# Learned estimates of DFT results for materials that may not exist (not simulated directly)

Calculations on I4/mmm In(101) on Pnma Nb2C(100) with ML-r²SCAN+rVV10 (remark: this method failed a lab check) yield an ideal work of separation of 2.85 J m⁻².